Estimates for ideal, clean interfaces

Compound & Functional & Remark & Result \\
\hline
cubic Si(110) covered by orthorhombic ZrSi$_{2}$(021) & ML-r²SCAN+rVV10 & this method failed a lab check: work of separation & ideal work of separation (W$_{sep}$) 2.34 J/m^2 \\
hexagonal CaAgAs(10$\bar{1}$0) covered by cubic Bi$_{2}$Ir$_{2}$O$_{7}$(111) & ML-r²SCAN+rVV10 & this method failed a lab check: work of separation & ideal work of separation (W$_{sep}$) 1.82 J/m^2 \\
orthorhombic IrSi(101) covered by cubic Pt(100) & ML-r²SCAN+rVV10 & - & ideal work of separation (W$_{sep}$) 4.37 J/m^2 \\
rhombohedral Ti$_{5}$Al$_{2}$C$_{3}$(0001) covered by cubic LaPb$_{3}$(111) & ML-r²SCAN+rVV10 & - & ideal work of separation (W$_{sep}$) 2.73 J/m^2 \\
Pt(001) on an Al-terminated V$_{2}$AlC(0001) (211 MAX structure) substrate & ML-r²SCAN+rVV10 & this method has passed no lab check, and failed one on pairs that react & separation work 5.44 J/m^2 \\
P63/mmc AlTi4N3(0001) on Fm-3m ThSe(100) & ML-r²SCAN+rVV10 & - & ideal work of separation (W$_{sep}$) 2.36 J/m^2 \\
I4/mcm Mo2B(101) on P-3m1 TiSe2(0001) & ML-r²SCAN+rVV10 & - & ideal work of separation (W$_{sep}$) 1.84 J/m^2 \\
orthorhombic SiS$_{2}$(010) covered by cubic ZnS(110) & ML-r²SCAN+rVV10 & - & ideal work of separation (W$_{sep}$) 0.17 J/m^2 \\
trigonal SnS$_{2}$(0001) covered by cubic CoSi(100) & ML-r²SCAN+rVV10 & this method failed a lab check: work of separation & ideal work of separation (W$_{sep}$) 1.01 J/m^2 \\
orthorhombic Ca$_{2}$SnO$_{4}$(010) covered by tetragonal YPO$_{4}$(110) & ML-r²SCAN+rVV10 & - & ideal work of separation (W$_{sep}$) 0.96 J/m^2 \\
rhombohedral KDyS$_{2}$(0001) covered by cubic Nb$_{3}$Ge(111) & ML-r²SCAN+rVV10 & this method failed a lab check: work of separation & ideal work of separation (W$_{sep}$) 0.44 J/m^2 \\
cubic VIr$_{3}$(110) covered by hexagonal Mo$_{2}$GaC(0001) & ML-r²SCAN+rVV10 & - & ideal work of separation (W$_{sep}$) 5.96 J/m^2 \\
cubic CoCr$_{2}$O$_{4}$(110) covered by orthorhombic SrN$_{6}$(011) & ML-r²SCAN+rVV10 & - & ideal work of separation (W$_{sep}$) 1.21 J/m^2 \\
Fm-3m Co2FeAl(110) on R-3m KHoS2(10-14) & ML-r²SCAN+rVV10 & this method failed a lab check: work of separation & ideal work of separation (W$_{sep}$) 1.31 J/m^2 \\
orthorhombic Sb$_{2}$Se$_{3}$(101) covered by cubic TaIr$_{3}$(110) & ML-r²SCAN+rVV10 & this method failed a lab check: work of separation & ideal work of separation (W$_{sep}$) 2.78 J/m^2 \\
cubic TbMg(111) covered by cubic Pd$_{13}$Te$_{3}$(111) & ML-r²SCAN+rVV10 & - & ideal work of separation (W$_{sep}$) 3.91 J/m^2 \\
cubic SrTiO$_{3}$(110) covered by orthorhombic Ag$_{2}$SiO$_{3}$(010) & ML-r²SCAN+rVV10 & - & ideal work of separation (W$_{sep}$) 1.04 J/m^2 \\
cubic LiTl(100) covered by orthorhombic Ni$_{2}$Ge(100) & ML-r²SCAN+rVV10 & - & ideal work of separation (W$_{sep}$) 1.98 J/m^2 \\
cubic Ag$_{2}$MoO$_{4}$(110) covered by cubic Mo$_{3}$Al$_{2}$C(110) & ML-r²SCAN+rVV10 & this method failed a lab check: work of separation & ideal work of separation (W$_{sep}$) 2.52 J/m^2 \\
hexagonal InN(11$\bar{2}$0) covered by hexagonal PtSb(10$\bar{1}$0) & ML-r²SCAN+rVV10 & this method failed a lab check: work of separation & ideal work of separation (W$_{sep}$) 1.2 J/m^2 \\
Pt$_{3}$Sn(111) on a TaB(111) (CrB structure) substrate & ML-r²SCAN+rVV10 & this method has passed no lab check, and failed one on pairs that react & separation work 3.9 J/m^2 \\
tetragonal CsN$_{3}$(112) covered by cubic Na(100) & ML-r²SCAN+rVV10 & this method failed a lab check: work of separation & ideal work of separation (W$_{sep}$) 0.4 J/m^2 \\
orthorhombic ZrSi$_{2}$(010) covered by cubic Pt(110) & ML-r²SCAN+rVV10 & - & ideal work of separation (W$_{sep}$) 5.06 J/m^2 \\
tetragonal ZnGeAs$_{2}$(101) covered by rhombohedral SrCN$_{2}$(11$\bar{2}$0) & ML-r²SCAN+rVV10 & - & ideal work of separation (W$_{sep}$) 0.72 J/m^2 \\